Neural-network predictions for known or invented materials:

Crystal; Space group; Functional; Remark; Result
Hf3W on amorphous ZrO2; -; ML-r2SCAN meta-GGA; "a learned potential made the glass; this method failed a lab check"; effective work function 3.69 eV
orthorhombic Sc2ZrTe4Se; Pnma; ML-r2SCAN+rVV10; -; shear modulus 25.5 GPa
rhombohedral BaMg4Se8; R-3m; ML-r2SCAN+rVV10; -; bulk modulus 37.2 GPa
orthorhombic LaPtAl2; Cmcm; ML-r2SCAN meta-GGA; -; formation energy -1.00 eV per atom